Surrogate-model predictions

ML-r2SCAN+rVV10 predicts that SrUI$_6$ (Cc) has an electron effective mass m* of 14.0 mₑ.
ML-r2SCAN+U gives Na$_3$CaFeO$_4$ (P$\bar{1}$) an electron effective mass m* of 0.69 mₑ.
ML-r2SCAN+U gives Cu$_4$SiO$_6$ (C222) an electron effective mass m* of 6.9 mₑ.
ML-r2SCAN gives Li$_4$CaP$_6$O$_{18}$ (C2/c) an electron effective mass m* of 0.59 mₑ.
ML-r2SCAN+U gives KPuO(AsO$_4$) (Pc) an electron effective mass m* of 9.0 mₑ.
ML-r2SCAN+rVV10 gives Rb$_5$LiTlAgS$_5$ (P$\bar{4}$) an electron effective mass m* of 0.49 mₑ.
ML-r2SCAN+rVV10 predicts that C$_9$H$_{10}$NO$_{12}$Tb (P$\bar{1}$) has an electron effective mass m* of 7.5 mₑ.
ML-r2SCAN+U predicts that PbCrTiO$_6$ (P$\bar{1}$) has an electron effective mass m* of 4.6 mₑ.